Ag3Rh3In (P6_3/m) / ML-r²SCAN / resistivity times mean free path 16.7 ×10⁻¹⁶ Ω m²
ScPd6Rh (P4/mmm) / ML-r²SCAN / resistivity times mean free path 12.4 ×10⁻¹⁶ Ω m²
RuIrAuNi (F-43m) / ML-r²SCAN / resistivity times mean free path 9.1 ×10⁻¹⁶ Ω m²
Pt2Ag13 (P-1) / ML-r²SCAN / resistivity times mean free path 12.8 ×10⁻¹⁶ Ω m²
La3Mn5TePd12Rh7 (Cm) / ML-r²SCAN / resistivity times mean free path 24.5 ×10⁻¹⁶ Ω m²
RbCu2Sb2 (C2/m) / ML-r²SCAN / resistivity times mean free path 26.6 ×10⁻¹⁶ Ω m²
V3NiN (Pm-3m) / ML-r²SCAN / resistivity times mean free path 15.6 ×10⁻¹⁶ Ω m²
YZnTe2 (C2) / ML-r2SCAN+rVV10 / resistivity times mean free path 57.9 ×10⁻¹⁶ Ω m²
Ca4Sb5 (I4/mmm) / ML-r²SCAN / resistivity times mean free path 27.6 ×10⁻¹⁶ Ω m²
La8CoRuIr2 (P2/m) / ML-r²SCAN / resistivity times mean free path 27.3 ×10⁻¹⁶ Ω m²
Sr2Ti2Mn2P4Au3 (P21/m) / ML-r²SCAN / resistivity times mean free path 47.6 ×10⁻¹⁶ Ω m²
RbEuFeO3 (Cmcm) / ML-r2SCAN+U / resistivity times mean free path 102 ×10⁻¹⁶ Ω m²
Y2ScRh4Al (Fmmm) / ML-r²SCAN / resistivity times mean free path 23.1 ×10⁻¹⁶ Ω m²
Ge3Ru2Zn9 (Immm) / ML-r²SCAN / resistivity times mean free path 23.6 ×10⁻¹⁶ Ω m²
Ca4PdBi3 (Cmcm) / ML-r²SCAN / resistivity times mean free path 43.1 ×10⁻¹⁶ Ω m²
Ga2Co6Si4Ni3Ge3 (Amm2) / ML-r²SCAN / resistivity times mean free path 20.6 ×10⁻¹⁶ Ω m²
Ag2MnNbTe4 (Cm) / ML-r2SCAN+rVV10 / resistivity times mean free path 88 ×10⁻¹⁶ Ω m²
Cu2TeS2 (C2/m) / ML-r2SCAN+rVV10 / resistivity times mean free path 23.5 ×10⁻¹⁶ Ω m²
La2Pd3Ga4Ge (P-4m2) / ML-r²SCAN / resistivity times mean free path 15.4 ×10⁻¹⁶ Ω m²
Ni4SnSi (I4/m) / ML-r²SCAN / resistivity times mean free path 12.2 ×10⁻¹⁶ Ω m²
Al5MnRu10Sn4 (P4/m) / ML-r²SCAN / resistivity times mean free path 16.5 ×10⁻¹⁶ Ω m²
EuLaY2Fe4 (R-3m) / ML-r²SCAN / resistivity times mean free path 24.6 ×10⁻¹⁶ Ω m²
WTi5Pd6 (Cmmm) / ML-r²SCAN / resistivity times mean free path 10.4 ×10⁻¹⁶ Ω m²
Hf3Mg12Zr5Pd46Ru4 (P4/mmm) / ML-r²SCAN / resistivity times mean free path 23.1 ×10⁻¹⁶ Ω m²